Estimates for ideal, clean interfaces

{"formula": "cubic LuIr2 (100)/cubic LaNi2 (100) junction", "xc": "ML-r2SCAN+rVV10", "W_sep [J/m2]": 4.53}
{"formula": "rhombohedral KDyS2 (0001)/hexagonal BaAgP (0001) junction", "xc": "ML-r2SCAN+rVV10", "W_sep [J/m2]": 1.01}
{"formula": "tetragonal Mo5Si3 (100)/cubic MgAu (110) junction", "xc": "ML-r2SCAN+rVV10", "W_sep [J/m2]": 2.69}
{"formula": "tetragonal WSi2 (101)/rhombohedral Bi2Te3 (0001) junction", "xc": "ML-r2SCAN+rVV10", "remark": "this method failed a lab check: work of separation", "W_sep [J/m2]": 0.5}
{"formula": "Pnma SrGd2O4(001) on F-43m ZnSe(110)", "xc": "ML-r2SCAN+rVV10", "W_sep [J/m2]": 0.57}
{"formula": "cubic Ti2C (100)/cubic PbSe (100) junction", "xc": "ML-r2SCAN+rVV10", "remark": "this method failed a lab check: work of separation", "W_sep [J/m2]": 2.22}
{"formula": "hexagonal PdTe (10-10)/orthorhombic CaTiO3 (010) junction", "xc": "ML-r2SCAN+rVV10", "remark": "this method failed a lab check: work of separation", "W_sep [J/m2]": 0.47}
{"formula": "trigonal PdTe2 (0001)/trigonal InSiTe3 (0001) junction", "xc": "ML-r2SCAN+rVV10", "remark": "this method failed a lab check: work of separation", "W_sep [J/m2]": 0.45}
{"formula": "cubic LiGa (111)/hexagonal Na3As (0001) junction", "xc": "ML-r2SCAN+rVV10", "remark": "this method failed a lab check: work of separation", "W_sep [J/m2]": 0.68}
{"formula": "trigonal Ta2N (10-10)/rhombohedral InF3 (10-14) junction", "xc": "ML-r2SCAN+rVV10", "remark": "this method failed a lab check: work of separation", "W_sep [J/m2]": 3.05}
{"formula": "Pa-3 CuS2(110) on R-3m CuAlO2(01-12)", "xc": "ML-r2SCAN+rVV10", "remark": "this method failed a lab check: work of separation", "W_sep [J/m2]": 0.81}
{"formula": "tetragonal Ti2N (110)/TiSi2 (010) (Cmcm) junction", "xc": "ML-r2SCAN+rVV10", "W_sep [J/m2]": 4.09}